Estimates, from a fitted model

compound | ML-estimated formation enthalpy [eV/atom]
orthorhombic SnZrO₄ (Pbcn) | -2.89
SrSiH6 (R-3m) | -0.20
Dy₄O | -1.24
EuCu | -0.17
Ti₂CoCu | -0.25
potassium pentaselenide | -0.63
NaCaH3 | -0.49
tetragonal Cu₂MgGeSe₄ (I-4) | -0.59
Co₂F₅ | -2.18
La₀.₉₇K₀.₀₃CoO₂.₉₈₅ | -2.56
CdCl₃ | -1.14
Cd₂MgSe₃ | -0.96
Rb₂KCeCl₆ | -2.44
Rb3In2Br9 | -1.51
Te4Ru3 | -0.27
Rh3P | -0.55